Estimates, from a fitted model

For each compound: ML-estimated elastic modulus [GPa]; ML-estimated enthalpy of formation [eV/atom]; ML-estimated thermal conductivity [W/(cm K)]; ML-estimated average volume per atom [Å³]; ML-estimated shear modulus μ [GPa]
N2GeC 120, 0.23, 0.312, 13.0, 51
ZrTaTiNbC4 480, -0.92, 0.253, 11.3, 200
Ta5AuB6 450, -0.70, 0.324, 11.0, 180
FeCoO 150, -0.91, 0.123, 10.6, 54
ZrSn 140, -0.69, 0.135, 22, 51
V2ReC 360, -0.41, 0.359, 11.5, 150
Hf0.9Zr0.1Nb3C4 470, -0.82, 0.318, 11.4, 200
RbLa4Zr2HO11 130, -3.43, 0.0182, 15.3, 50